ML estimates for possibly hypothetical materials:

formula; space group; theory; energy separation to the next conduction band [eV]
K₂CuBr₃; Pnma; ML-r²SCAN+rVV10; 0.8
AlPaTiS6; P-31c; ML-r2SCAN; 0.0